# Approximate values from a learned model for known or invented materials (not calculations)

[ML-HSE06] RhScGe (P6̄2m, hexagonal): predicted band gap = 0.00 eV
[ML-HSE06] CdH₃₄C₃₀O₉ (P2/c, monoclinic): predicted band gap = 3.89 eV
[ML-HSE06] AgPt₂Ge (Pmmn, orthorhombic): predicted band gap = 0.00 eV
[ML-evGW0] Ba2Sc2Te5 (Cmcm): predicted band gap = 1.54 eV
[ML-HSE06] C₁₄H₁₂CuN₈S₂ (C2/c, monoclinic): predicted band gap = 3.10 eV
[ML-HSE06] AlLa3O6 (P-6c2): predicted band gap = 4.98 eV
[ML-HSE06] HfHg₃O₂Cl₆ (P2₁/c, monoclinic): predicted band gap = 3.63 eV
[ML-GW (G0W0@r2SCAN)] ZrSmO₂N (P6₃/mmc, hexagonal) (remark: 4f levels left out): predicted band gap = 3.43 eV
[ML-HSE06] NbNa₂SbO₆ (Pnma, orthorhombic): predicted band gap = 4.29 eV
[ML-GW (G0W0@r2SCAN)] TaScTm₂Sr₂S₉ (P2₁/c, monoclinic) (remark: 4f levels left out): predicted band gap = 2.34 eV
[ML-HSE06] C7H13InO2 (C2/m): predicted band gap = 4.99 eV
[ML-GW (G0W0@HSE06)] MnGe₃Te₄ (R3m, rhombohedral): predicted band gap = 0.87 eV
[ML-HSE06] BiYMgSrO₆ (P4̄n2, tetragonal): predicted band gap = 3.56 eV
[ML-HSE06] HfMnBr₆ (P3̄1c, trigonal): predicted band gap = 3.98 eV
[ML-PBE0] mercuric chloride (I4̄3m, cubic): predicted band gap = 4.33 eV
[ML-evGW0] AlZnAsTe (P2₁/m, monoclinic): predicted band gap = 2.62 eV